Estimated by a model fitted to DFT

ML-predicted HSE06 gives the Cl_C-Mn_C pair in 4H-SiC (remark: shallow levels aren't counted) a +1/0 thermodynamic level (from VBM) of 2.44 eV. ML-predicted HSE06 predicts that P on O's site next to Sn on Si's site in alpha-quartz SiO2 (P3221) (remark: shallow levels aren't counted) has a 0/-1 ionization level above the VBM of 3.83 eV.